Estimated by a model fitted to DFT

{"compound": "4H-SiC", "space_group": "P63mc", "system": "F on Si's site next to interstitial C", "method": "ML-estimated HSE", "remark": "shallow levels aren't counted", "(-/0) acceptor level above the valence band [eV]": 1.88}